Estimates, from a fitted model

# ML-estimated band gap energy [electron volts]; ML-estimated thermal conductivity [W/(m K)]
orthorhombic Ba0.97Hg0.03ClI (Pnma) = 5.5, 0.69
CsNbSe1.9S0.1O7 = 4.0, 1.20
InGa0.95Al0.05Cu2Te4 = 1.2, 3.29
Bi0.9Sb1.1YO4Cl = 2.3, 1.71
tetragonal Lu0.4Er0.6VO4 (I41/amd) = 3.7, 6.6
Sn0.87Ca0.13Te = 0.35, 1.15
ZnS0.9Te0.1 = 3.2, 6.4
NaIn2Se3Cl = 2.3, 0.91
CaSi6N8 = 3.9, 10.2
Cd0.99Mn0.01P2 = 2.0, 4.21
Cs4(ZrSe5)3 = 1.8, 0.71
Co0.08Y0.92F3 = 5.4, 2.50
BiS0.8Se1.2 = 0.79, 0.92
Ge0.79Sn0.21Se = 1.0, 0.82
tetragonal RbMg4P3 (P4/mmm) = 1.9, 3.29
CsYS2 = 3.9, 2.26
orthorhombic Sn2MgO5 (Cmcm) = 3.9, 8.8
K0.04Mn0.98Cu2.01Sn0.99Se4 = 1.3, 2.08
Zn2C = 1.3, 13.6
Tl0.94K0.06LaS2 = 2.5, 1.03
Ga0.02In0.98N = 0.9, 55
Ba11Ti10O31 = 3.3, 3.86
HfSrS8P2 = 2.6, 1.07
ZrHgBrF5 = 4.0, 0.97
CuV2H4O4 = 2.2, 3.43
Cu2SeWO6 = 2.4, 1.18
trigonal RbLi2AsS4 (P3221) = 2.9, 1.47
Nd2MnNiO6 (P21/c) = 1.5, 2.89
cubic C0.2Ga0.8N (F-43m) = 3.6, 12.8
Eu2GeO4 = 2.3, 3.02
Na2CdSn2S6 = 2.6, 1.16
Tl6CuTe1.97Mo0.03O10 = 2.3, 1.10